Surrogate-model predictions

With surrogate r²SCAN+rVV10, we obtain for Pm-3m PbTiO3(110) on P4mm BaTiO3(110) a W_sep of 2.88 J/m².
Calculations on cubic Cu(110) with a cubic CuAu3(111) overlayer with surrogate r²SCAN+rVV10 yield a W_sep of 3 J/m².
With surrogate r²SCAN+rVV10, we obtain for rhombohedral PdCoO2(01-15) with a tetragonal Co2B(110) overlayer a W_sep of 3.24 J/m².
Calculations on tetragonal Mo5Ge3(100) with a cubic Li(100) overlayer with surrogate r²SCAN+rVV10 yield a W_sep of 2.09 J/m².
Calculations on tetragonal Ca4P2O(001) with a cubic ScPt3(100) overlayer with surrogate r²SCAN+rVV10 (remark: this method failed a lab check: work of separation) yield a W_sep of 1.98 J/m².
Calculations on the Cu(111)/anatase-type TiO2(001) interface with surrogate r²SCAN+rVV10 (remark: this method failed a lab check: a work of adhesion's change between two substrates) yield a W_sep of 1.07 J/m².
Calculations on Fm-3m YSb(100) on I-42m Cu2CdSiTe4(001) with surrogate r²SCAN+rVV10 (remark: this method failed a lab check: work of separation) yield a W_sep of 0.99 J/m².
Calculations on Fm-3m TaN(100) on R32 Ni3S2(10-11) with surrogate r²SCAN+rVV10 yield a W_sep of 1.88 J/m².
With surrogate r²SCAN+rVV10, we obtain for P63/mcm Sc5Ge3(10-10) on Fm-3m Ag(100) a W_sep of 2.31 J/m².
With surrogate r²SCAN+rVV10, we obtain for orthorhombic Cu2CdGeS4(010) with a cubic LaTe(100) overlayer (remark: this method failed a lab check: work of separation) a W_sep of 1.03 J/m².
Calculations on tetragonal ZrSiO4(110) with a tetragonal NbIr(101) overlayer with surrogate r²SCAN+rVV10 (remark: this method failed a lab check: work of separation) yield a W_sep of 1.78 J/m².
With surrogate r²SCAN+rVV10, we obtain for cubic Cu3Au(110) with a tetragonal Nb5Te4(100) overlayer a W_sep of 0.97 J/m².
With surrogate r²SCAN+rVV10, we obtain for tetragonal ZnP2(001) with a tetragonal Ta2B(001) overlayer (remark: this method failed a lab check: work of separation) a W_sep of 2.33 J/m².
Calculations on rhombohedral NaN3(01-12) with a hexagonal PdTe(0001) overlayer with surrogate r²SCAN+rVV10 (remark: this method failed a lab check: work of separation) yield a W_sep of 0.46 J/m².
With surrogate r²SCAN+rVV10, we obtain for cubic Cu(100) with a cubic HfW2(111) overlayer a W_sep of 4.22 J/m².
With surrogate r²SCAN+rVV10, we obtain for P-3m1 PtSe2(0001) on Pmc21 AlGaN2(010) [wurtzite (10-10)] (remark: this method failed a lab check: work of separation) a W_sep of 0.53 J/m².
Calculations on tetragonal NbPd3(001) with a cubic ThRh3(100) overlayer with surrogate r²SCAN+rVV10 yield a W_sep of 6.85 J/m².
With surrogate r²SCAN+rVV10, we obtain for hexagonal SrAgP(0001) with a tetragonal FePt(100) overlayer (remark: this method failed a lab check: work of separation) a W_sep of 2.41 J/m².
Calculations on P-4m2 CdZnTe2(100) [zincblende (110)] on I41/amd HfSiO4(101) with surrogate r²SCAN+rVV10 yield a W_sep of 0.59 J/m².
With surrogate r²SCAN+rVV10, we obtain for cubic TlCl(110) with a cubic CsPbCl3(100) overlayer a W_sep of 0.42 J/m².
With surrogate r²SCAN+rVV10, we obtain for cubic Li(100) with a tetragonal WSi2(001) overlayer a W_sep of 2.39 J/m².
Calculations on the RuAl(110)/CdF2(110) interface with surrogate r²SCAN+rVV10 (remark: this method failed a lab check: a work of adhesion's change between two substrates) yield a W_sep of 1.57 J/m².
Calculations on the Cu(001)/CaF2(110) interface with surrogate r²SCAN+rVV10 (remark: this method failed a lab check: a work of adhesion's change between two substrates) yield a W_sep of 0.53 J/m².
With surrogate r²SCAN+rVV10, we obtain for tetragonal CuBSe2(101) with a rhombohedral B6O(01-12) overlayer a W_sep of 1.78 J/m².
Calculations on cubic Si(100) with a tetragonal TiAlN2(001) [rock salt (100)] overlayer with surrogate r²SCAN+rVV10 (remark: this method failed a lab check: work of separation) yield a W_sep of 2.12 J/m².
With surrogate r²SCAN+rVV10, we obtain for orthorhombic RbO(001) with a SiC(100) (F-43m) overlayer a W_sep of 0.29 J/m².
Calculations on cubic Cu3Au(100) with a cubic YZn(111) overlayer with surrogate r²SCAN+rVV10 yield a W_sep of 3.3 J/m².
With surrogate r²SCAN+rVV10, we obtain for cubic Ca4Al6O13(100) with a cubic LuNiSb(100) overlayer a W_sep of 1.46 J/m².
With surrogate r²SCAN+rVV10, we obtain for tetragonal AuBr(001) with a hexagonal PtSb(10-10) overlayer (remark: this method failed a lab check: work of separation) a W_sep of 0.3 J/m².
With surrogate r²SCAN+rVV10, we obtain for Pnma Ni2Ge(100) on Pnma TiSi(110) a W_sep of 3.09 J/m².
Calculations on Cmcm Zr3AlN(021) on Fm-3m LiCl(100) with surrogate r²SCAN+rVV10 (remark: this method failed a lab check: work of separation) yield a W_sep of 0.71 J/m².
Calculations on tetragonal CsAuCl3(112) with a cubic Nb3Sn(110) overlayer with surrogate r²SCAN+rVV10 (remark: this method failed a lab check: work of separation) yield a W_sep of 2.77 J/m².